Crystal  Method  Remark  Work of separation [J/m²]
P63/mmc La(0001) on F-43m InP(111)B, fit 2  ML-r²SCAN+rVV10  this method failed a lab check  2.89
P63/mmc VP(10-10) on I4/mcm Co2B(101), fit 2  ML-r²SCAN+rVV10  this method failed a lab check  3.51
I4/mmm Ba2ZnN2(001) on R-3m CaCN2(01-12)  ML-r²SCAN+rVV10  this method failed a lab check  0.55
face-centered cubic Al(110) deposited on bixbyite Lu₂O₃(110)  ML-r²SCAN+rVV10  this method failed a lab check  1.54
tetragonal BiOI(001) deposited on orthorhombic GeSe(001), coincidence cell 2  ML-r²SCAN+rVV10  this method failed a lab check  0.23
Pnma Co2Si(100) on I-42d CuGaSe2(110)  ML-r²SCAN+rVV10  this method failed a lab check  2.51
body-centered cubic Ta(110) deposited on rhombohedral BaGeF₆(011̄2)  ML-r²SCAN+rVV10  this method failed a lab check  1.03
P-3m1 CaI2(0001) on P42/mnm GeO2(100)  ML-r²SCAN+rVV10  this method failed a lab check  0.18